Compound, Space group, Case, Theory, Remark, Result
InCuS2, I-42d, "In vacancy defect (VIn), in the growth that favours it most", ML-r2SCAN with HSE06 band edges, further charges may be stable, formation energy with Fermi level in mid gap 2.1 eV
SnCdCu2Se2S2, C2, "Pr-on-Cd substitution (PrCd), in the growth that favours it most", ML-r2SCAN with HSE06 band edges, further charges may be stable, formation energy with Fermi level in mid gap 1.3 eV
Ge, Fd-3m, "In substitutional (InGe), in the growth that favours it most", ML-r2SCAN with HSE06 band edges, further charges may be stable, formation energy with Fermi level in mid gap 0.6 eV
Ti2Ga2BaO8, P21/c, "O interstitial (O_i), in the growth that favours it most", ML-r2SCAN with HSE06 band edges, further charges may be stable, formation energy with Fermi level in mid gap 2.1 eV
CdO, Pmn21, Au on Cd's site, "an ML model of the study of a defect (r2SCAN+rVV10, against HSE06's band edges)", further charges may be stable, "defect's formation energy in mid-gap, under the growth that favours it 1.8 eV"
Al2Mo3O12, R-3c, "Br on O's site, in the growth that favours it most", ML-r2SCAN with HSE06 band edges, further charges may be stable, formation energy with Fermi level in mid gap 1.3 eV
HfMgN2, I41/amd, Y-on-Hf substitution (YHf), "an ML model of the study of a defect (r2SCAN, against HSE06's band edges)", further charges may be stable, "defect's formation energy in mid-gap, under the growth that favours it 1.2 eV"
Pt2MoS2Se4, C2, "S vacancy, in the growth that favours it most", ML-r2SCAN+rVV10 with HSE06 band edges, further charges may be stable, formation energy with Fermi level in mid gap 1.6 eV
Ge2SiN4, R-3, In-on-Si substitution (InSi), "an ML model of the study of a defect (r2SCAN, against HSE06's band edges)", further charges may be stable, "defect's formation energy in mid-gap, under the growth that favours it 2.7 eV"
BaSnF4, P4/nmm, "interstitial H, in the growth that favours it most", ML-r2SCAN+rVV10 with HSE06 band edges, further charges may be stable, formation energy with Fermi level in mid gap 1.4 eV
Al2Zn2Se5, P21, As-on-Se substitution (AsSe), "an ML model of the study of a defect (r2SCAN, against HSE06's band edges, with one trapped carrier's self-interaction removed)", further charges may be stable, "defect's formation energy in mid-gap, under the growth that favours it 0.7 eV"
La3SnO6, R-3, interstitial Na, "an ML model of the study of a defect (r2SCAN, against HSE06's band edges)", further charges may be stable, "defect's formation energy in mid-gap, under the growth that favours it 1.1 eV"
Li8N2Se, I41md, "interstitial H, in the growth that favours it most", ML-r2SCAN with HSE06 band edges, further charges may be stable, formation energy with Fermi level in mid gap 0.5 eV
TaS3, P-1, "H at an interstitial site (H_i), in the growth that favours it most", ML-r2SCAN+rVV10 with HSE06 band edges, further charges may be stable, formation energy with Fermi level in mid gap 1.3 eV
fresnoite (TiBa2Si2O8), -, "Nb-on-Ti substitution (NbTi), in the growth that favours it most", ML-r2SCAN with HSE06 band edges, further charges may be stable, formation energy with Fermi level in mid gap -0.2 eV
Cu3TaTe4, P-43m, "Sb on Te's site, in the growth that favours it most", ML-r2SCAN+rVV10 with HSE06 band edges, further charges may be stable, formation energy with Fermi level in mid gap 0.8 eV
Ti4CaO9, Pmmn, "O vacancy defect (VO), in the growth that favours it most", ML-r2SCAN with HSE06 band edges, further charges may be stable, formation energy with Fermi level in mid gap -1.2 eV
WZn2O4, C2/c, "Li-on-Zn substitution (LiZn), in the growth that favours it most", ML-r2SCAN with HSE06 band edges, further charges may be stable, formation energy with Fermi level in mid gap 0.8 eV
Bi2S6O21, P-1, "N-on-O substitution (NO), in the growth that favours it most", ML-r2SCAN with HSE06 band edges, further charges may be stable, formation energy with Fermi level in mid gap 2.1 eV
Ga4Sb3As, P-43m, "interstitial Cu, in the growth that favours it most", ML-r2SCAN+rVV10 with HSE06 band edges, further charges may be stable, formation energy with Fermi level in mid gap 1.2 eV
ZnMgS2, Pmc21, "Sn at an interstitial site (Sn_i), in the growth that favours it most", ML-r2SCAN with HSE06 band edges, further charges may be stable, formation energy with Fermi level in mid gap 3.0 eV
Ag2GeTe2S, Cmc21, "Te on Ge's site, in the growth that favours it most", ML-r2SCAN+rVV10 with HSE06 band edges, further charges may be stable, formation energy with Fermi level in mid gap 1.0 eV
Ti7ZrBa8O24, I4mm, "O interstitial (O_i), in the growth that favours it most", ML-r2SCAN with HSE06 band edges, further charges may be stable, formation energy with Fermi level in mid gap 2.5 eV
CuYBaSe3, Cmcm, K at an interstitial site (K_i), "an ML model of the study of a defect (r2SCAN, against HSE06's band edges)", further charges may be stable, "defect's formation energy in mid-gap, under the growth that favours it 2.9 eV"